ML-r²SCAN+rVV10 gives C<sub>5</sub>H<sub>7</sub>ClN<sub>2</sub>O<sub>3</sub>S (P2<sub>1</sub>/c) an electron effective mass of 7.0 m_e.

ML-r²SCAN+rVV10 gives Zn2O(CN2) (P4/mcc) an electron effective mass of 0.51 m_e.

ML-r²SCAN+U gives AlCr<sub>2</sub>BiO<sub>7</sub> (P-1) an electron effective mass of 2.8 m_e.

ML-r2SCAN meta-GGA predicts that PbGeTeO6 (P312) has an electron effective mass of 0.47 m_e.

ML-r2SCAN meta-GGA gives Cs3Ca2PbF9 (P-3m1) an electron effective mass of 1.50 m_e.

ML-r²SCAN+rVV10 predicts that Ba<sub>2</sub>BeAs<sub>2</sub> (Cmc2<sub>1</sub>) has an electron effective mass of 0.47 m_e.

ML-r²SCAN+U gives CaAl<sub>4</sub>Ni<sub>11</sub>P<sub>2</sub>PdO<sub>25</sub> (C2/c) an electron effective mass of 6.8 m_e.

ML-r2SCAN meta-GGA predicts that RuNaCs$_2$F$_6$ (P1) has an electron effective mass of 31 m_e.

ML-r²SCAN+rVV10 gives C<sub>8</sub>H<sub>7</sub>ZrIN<sub>3</sub> (P-1) an electron effective mass of 7.1 m_e.

ML-r2SCAN meta-GGA gives Aurivillius-phase Bi<sub>2</sub>W<sub>2</sub>O<sub>9</sub> (Pbcn) an electron effective mass of 1.71 m_e.

ML-r²SCAN+rVV10 predicts that Ca3ZnHg2Te6 (I-42d) has an electron effective mass of 0.217 m_e.

ML-r2SCAN meta-GGA predicts that AgO3Se (P21/m, #11) has an electron effective mass of 2.28 m_e.

ML-r²SCAN+rVV10 predicts that CoIn<sub>2</sub>Se<sub>4</sub> (R-3m) has an electron effective mass of 0.35 m_e.

ML-r²SCAN+rVV10 gives Cs3Rb2La5Ge5S20 (P212121) an electron effective mass of 2.39 m_e.

ML-r2SCAN meta-GGA predicts that Sr3YRhO6 (R-3c) has an electron effective mass of 5.3 m_e.

ML-r²SCAN+rVV10 gives C<sub>19</sub>H<sub>14</sub>O<sub>2</sub>S<sub>3</sub> (P-1) an electron effective mass of 5.6 m_e.

ML-r²SCAN+rVV10 gives Mg3PI3 (I4132) an electron effective mass of 0.42 m_e.

ML-r²SCAN+rVV10 gives B15H18Se2S (P21) an electron effective mass of 5.3 m_e.

ML-r²SCAN+U gives Mn<sub>3</sub>Zn<sub>3</sub>Ni<sub>2</sub>O<sub>16</sub> (R-3m) an electron effective mass of 4.1 m_e.

ML-r2SCAN meta-GGA predicts that K<sub>2</sub>SrF<sub>4</sub> (P2<sub>1</sub>/c) has an electron effective mass of 0.57 m_e.

ML-r2SCAN meta-GGA predicts that Cs<sub>2</sub>RbSc<sub>3</sub>C<sub>6</sub>N<sub>12</sub> (P2<sub>1</sub>) has an electron effective mass of 2.54 m_e.

ML-r²SCAN+U predicts that SnSr<sub>2</sub>CrF<sub>8</sub> (P-1) has an electron effective mass of 1.40 m_e.

ML-HSE06 with spin-orbit coupling where it matters, over all directions predicts that RuSb<sub>12</sub>O<sub>20</sub> (I23) has an electron effective mass of 2.05 m_e.

ML-r2SCAN meta-GGA predicts that LiZr<sub>4</sub>Cd<sub>3</sub>As<sub>3</sub>O<sub>19</sub> (R-3c) has an electron effective mass of 0.50 m_e.